GePb7S4F8 in P-1, #2 by ML-DFT (r2SCAN) → low-frequency dielectric constant 46.9
Sr2Ge3O8 in C2/m, #12 by ML-r2SCANh → low-frequency dielectric constant 11.0
GdMgSbO in P4/nmm, #129 by ML-r2SCAN and HSE06 → low-frequency dielectric constant 21.8
In2BiSeS2 in P1, #1 by ML-r2SCAN and r2SCAN+rVV10 → low-frequency dielectric constant 20.9
strontium zinc oxide in Pnma, #62 by ML-PBEsol+U → low-frequency dielectric constant 13.5
Ba4MgHg3Se8 in Fddd, #70 by ML-r2SCAN and r2SCAN+rVV10 → low-frequency dielectric constant 17.5
Cs10BaSrSi4Te5 in R-3m by ML-r2SCAN and r2SCAN+rVV10 → low-frequency dielectric constant 9.3
Al2TeSe2 in I4_1md, #109 by ML-r2SCAN and r2SCAN+rVV10 → low-frequency dielectric constant 7.7